# Output of a DFT surrogate

We ran ML-r2SCAN meta-GGA on a (100) slab of Rb$_{2}$TiMo$_{3}$O$_{12}$ (rubidium titanium molybdenum oxide) in P1 and found that its surface formation energy is 0.3 J m-2.

We ran ML-r2SCAN meta-GGA on a (01-13) slab of Nb$_{9}$Ge$_{2}$Sb in P-3c1 and found that its surface formation energy is 2.1 J m-2.

When a (010) slab of Te$_{3}$Se in Cmmm is calculated with ML-RPBE, the surface formation energy is 0.0 J m-2.

When a (001) slab of Tl$_{2}$BiPuSe$_{4}$ (thallium bismuth plutonium selenide) in P2/m is calculated with ML-r2SCAN+rVV10, the surface formation energy is 0.3 J m-2.